Estimates, from a fitted model

For each compound: ML-estimated cell parameter c [nm]; ML-estimated heat of formation [eV/atom]; ML-estimated highest optical phonon frequency [cm⁻¹]
Sc6Sb2Pd (space group P-62m, No. 189) | 0.3546, -0.86, 263
Cu3Sb0.5Sn0.5S4 (space group I-42m, No. 121) | 1.130, -0.35, 358
MgSe3As (space group R-3, No. 148) | 2.059, -0.63, 335
Cd2VN3 (space group P63mc, No. 186) | 0.690, -0.27, 848
HoMgRu (space group P63/mmc) | 0.834, -0.32, 297
Pr2Mn3Ge5 (space group P4/mnc) | 0.680, -0.58, 274
V2CaP2 (space group P-3m1, No. 164) | 0.849, -0.99, 385
Rh3Hf2P (space group R-3m, No. 166) | 0.722, -1.04, 372
YbRh1.8Ni0.2Si2 (space group I4/mmm, No. 139) | 0.989, -1.03, 426
AlLa6Br10 (space group P41, No. 76) | 1.104, -1.96, 284
Li3MnCN3 (space group P63/m, No. 176) | 0.678, -0.61, 1822
Hf6Ni0.94Au0.06Sb2 (space group P-62m, No. 189) | 0.3577, -0.61, 222
Ga3ZnLa (space group I4mm, No. 107) | 1.143, -0.53, 238
Ni3Al2S2 (space group R-3m, No. 166) | 1.413, -0.68, 424
Dy0.8Y0.2Ni0.74Bi1.76 (space group P4/nmm, No. 129) | 0.976, -0.62, 194
Sn0.08Cu0.92O (space group P42/mmc, No. 131) | 0.879, -0.85, 617
TiEu2SrO5 (space group P4/mbm, No. 127) | 0.832, -3.41, 609
Pt4Zn8Sr17Dy16O57 (space group I4/m, No. 87) | 0.549, -2.99, 688
CeP3Pd (space group I4mm, No. 107) | 0.917, -0.97, 424
CrScN2 (space group P63/mmc, No. 194) | 1.258, -1.46, 645
TlVO2 (space group P63/mmc) | 1.140, -1.90, 622
Lu6WSe12 (space group R-3) | 1.116, -1.60, 245
La3InMnS7 (space group P63) | 0.634, -1.90, 377
Ag2ZrBr6 (space group R-3, No. 148) | 1.258, -1.15, 227